## Ge4TeSe3 [#31]
ML-r2SCAN+rVV10 results
distance to the next valence band: 0.011 eV